| compound | symmetry | method | result |
|---|---|---|---|
| rhombohedral Y2Co3Zn14 | R-3m, #166 | ML-DFT-r2SCAN | mean imaginary part of the interband dielectric function from 800 to 2500 nm 52 |
| triclinic K2Cu2HfS4 | P-1, #2 | ML-r2SCAN+rVV10 | relative change in magnetic moment per unit volumetric strain, (dM/M)/(dV/V) 0.3 |
| triclinic Cd16Cu7NiO28 | P1, #1 | ML-r2SCAN+U | saturation magnetic polarisation Js 0.02 T |
| orthorhombic TaZn2P3 | Cmc2_1, #36 | ML-DFT-r2SCAN | average volume per atom 19 Å^3/atom |